Surrogate-model predictions

{"compound": "beta-gallium sesquioxide", "system": "iron interstitial complexed with a hydrogen interstitial", "method": "estimated HSE06 hybrid DFT", "binding energy (positive if they attract) (Fermi level at the conduction band's bottom) [eV]": 0.31}
{"compound": "ZB gallium monoarsenide", "system": "tantalum substitutional on gallium complexed with a lithium interstitial", "method": "surrogate HSE06 hybrid DFT", "binding energy (positive if they attract) (Fermi level at the valence band's top) [eV]": -0.57}